formula	symmetry	system	functional	remark	result
SiBaO$_4$	P2/c	-	ML-DFT-HSE06	-	predicted bandgap 5.66 eV
ZrTaMn$_2$	Fm$\bar{3}$m	(331) face	ML-DFT-r2SCAN	-	work function φ 3.86 eV
body-centered cubic Zn	-	isolated Ir solute atom	ML-DFT-r2SCAN	-	E$_{sol}$ relative to the pure solute element -0.61 eV
K2PaBr6	P21/c	-	ML-r²SCAN+rVV10	-	bulk modulus B 14.4 GPa
C10H22CuN4O16P4	P-1	-	ML-DFT-HSE06	-	predicted bandgap 4.13 eV
Mg$_3$Ba/a-SiO$_2$ gate stack	-	-	ML-DFT-r2SCAN	a learned potential made the glass; this method failed a lab check	effective work function 2.90 eV
PbHf$_{0.5}$Ge$_{0.5}$O$_3$–Ca$_{0.5}$Pb$_{0.5}$ZrO$_3$ heterointerface grown on NdGaO$_3$(001)	-	-	an ML model of a dielectric-dependent hybrid + spin-orbit coupling	this method failed a lab check	barrier height for holes going from PbHf$_{0.5}$Ge$_{0.5}$O$_3$ to Ca$_{0.5}$Pb$_{0.5}$ZrO$_3$ -0.49 eV
Co$_2$Si$_2$O$_7$	Cmcm	-	ML-DFT-r2SCAN	-	CBM effective mass 3.9 m_0
In2SiSb3	C2/m	(20-1) surface	ML-r²SCAN+D4	-	ionization potential (IP) 4.74 eV
Hg(AsF$_6$)$_2$	P1	-	ML-r²SCAN and r²SCAN+rVV10	-	optical permittivity ε$_{opt}$ 2.26
InP(001) with an YGa$_2$ overlayer	-	-	ML-r²SCAN with HSE06 band edges	this method failed a lab check	Φ$_{Bn}$ 0.15 eV
Sc$_2$Al$_9$B$_{12}$S$_4$	R$\bar{3}$m	-	ML-DFT-r2SCAN	-	predicted bandgap 0.00 eV